| Compound | Method | Remark | Result |
|---|---|---|---|
| PdSn3/Ga2AsSb(110) contact | ML-r²SCAN | - | specific interfacial energy 0.47 J m⁻² |
| palladium(111)–Ta-terminated tungsten carbide-structured tantalum nitride (10−12) interface | ML-r2SCAN+rVV10 | this method failed a lab check | work of interfacial separation per unit area 4.92 J m⁻² |